Approximate values from a learned model for possibly hypothetical materials (not simulated directly):

## non-crystalline silicon lanthanum oxynitride (La/(Si+La) = 0.22, N/(N+O) = 0.21)
ML-r²SCAN results
remark: a learned potential made the glass
low-frequency dielectric constant: 9.3

## As6 La4 Rh7 (space group Im-3m, cubic)
ML-r²SCAN results
estimated band gap Eg: 0.00 eV

## P63/m Ba4Ta2O9(10-12) on Pmc21 ScAlN2(110) [wurtzite (10-10)], fit 2
ML-r2SCAN+rVV10 with HSE06 band edges results
ΔEv (Ba4Ta2O9 relative to ScAlN2): -1.51 eV

## Rh impurity in Al at T = 450 K
ML-r²SCAN results
grain-boundary segregation free energy ΔG_seg: -0.52 eV

## K3 Nd3 P4 Se16 (space group C2/c, monoclinic)
ML-r2SCAN+rVV10 results
mh: 2.60 mₑ

## Fe2Co21Si6 (space group Fm-3m), (111) surface
ML-r²SCAN results
adsorption energy E_ads of H at the r2SCAN level: -0.70 eV

## Pd1 Pt8 Tc2 (space group C2/m, monoclinic), (010) face
ML-r²SCAN results
surface energy σ: 2.13 J/m2

## Ba1 Bi1 F6 Rb1 (space group Cm, monoclinic)
ML-HSE06 results
high-frequency dielectric constant: 2.45

## Co (0001)–CoSi (110) interface
ML-r2SCAN+rVV10 results
remark: this method failed a lab check
W_sep: 3.74 J/m2

## O6 Sc1 Te1 Y1 (space group P-31c, trigonal)
ML-r²SCAN results
remark: without LO-TO splitting
maximum zone-center phonon frequency (no LO-TO splitting): 729 1/cm

## BaF2 (111) (Fm-3m) on top of Si2N2O (100) (Cmc2_1)
ML-r2SCAN+rVV10 results
remark: this method failed a lab check
W_sep: 1.98 J/m2

## amorphous In63Ge29Al5Hf3 oxide
ML-r2SCAN+rVV10 results
remark: a learned potential made the glass
dens.: 6.13 g/cm3

## As1 Si1 Te2 Ti2 (space group P-4m2, tetragonal)
ML-r2SCAN+rVV10 results
enthalpy of formation: -0.73 eV/atom

## Sb1 Sc3 Se6 (space group C2/m, monoclinic)
ML-HSE06 results
enthalpy of formation: -1.51 eV/atom

## Al2 Ga1 Mg9 P9 (space group R-3m, rhombohedral)
ML-r2SCAN+rVV10 results
conduction-band effective mass: 0.32 mₑ

## Cd6 S4 Se1 Te1 (space group Pmmm, orthorhombic)
ML-r2SCAN+rVV10 results
estimated band gap Eg: 0.37 eV

## Ba1 Mn2 (space group P6/mmm, hexagonal), (0001) face
ML-r2SCAN+rVV10 results
work function Φ: 2.09 eV

## Hf2Au/ZnS (110)
ML-r²SCAN results
interfacial energy: -0.02 J/m2

## AlIn7Bi24Te48 (space group P1)
ML-r2SCAN and r2SCAN+rVV10 results
total (electronic + ionic) dielectric constant: 41.6

## Nb4O5 (201) (P4_2/nmc)/SrS (100) (Fm-3m), fit 2
ML-r2SCAN+rVV10 with HSE06 band edges results
remark: this method failed a lab check
φBn: 0.82 eV

## Ni3Mo/amorphous HfO2, with 7 interfacial O atoms per nm²
ML-r²SCAN results
remark: a learned potential made the glass; this method failed a lab check
effective work function of the metal on the dielectric: 5.13 eV

## TeO2 (100) (P4_12_12) on top of RbLaO2 (10-14) (R-3m)
ML-r2SCAN+rVV10 with HSE06 band edges results
ΔEv (TeO2 relative to RbLaO2): -0.56 eV

## B4 La3 Pr3 Pt14 (space group C2/m, monoclinic)
ML-r²SCAN results
enthalpy of formation: -1.01 eV/atom

## In2 O4 Sr1 (space group Pnma, orthorhombic), T/K = 300
ML-r²SCAN results
isotopically pure lattice thermal conductivity: 7.2 W/(m K)